ML-r2SCAN with HSE06's shift predicts that Ge$_{0.18}$As$_{0.16}$Se$_{0.66}$ glass (remark: a learned potential made the glass; this method failed a lab check) has an estimated Tauc gap of 1.7 eV.
ML-r2SCAN+rVV10 gives C$_{5}$H$_{8}$O$_{5}$Zn (P2$_{1}$/c) a hole mass of 6 m_e.
ML-r2SCAN+rVV10 predicts that the copper gallium sulfide (110)/zirconium trisulfide (001) interface (remark: this method failed a lab check) has a work of separation of 0.3 J/m².
ML-r2SCAN+U predicts that a (01$\bar{1}$1) slab of nickel vanadium oxide Ni$_{2}$VO$_{3}$ (P$\bar{3}$m1) has an ionization energy of 3.4 eV.
ML-r2SCAN predicts that a neutral Sr vacancy in Sr2Ag5Sn3 (Ibam) (Sr-rich) has a formation energy of 3.3 eV.
ML-r2SCAN predicts that LiCuY2O4 (P41212) (remark: without LO-TO splitting) has a highest zone-center phonon of 682 cm⁻¹.
ML-r2SCAN gives the silver niobium oxide AgNb$_{3}$O$_{8}$ (P$\bar{1}$) a static dielectric constant of 31.
ML-HSE06 with spin-orbit coupling where it matters, averaged at 300 K gives the potassium lanthanum yttrium sulfide K$_{2}$LaYS$_{4}$ (P2/m) a mean hole mass in HSE06 of 1.1 mₑ.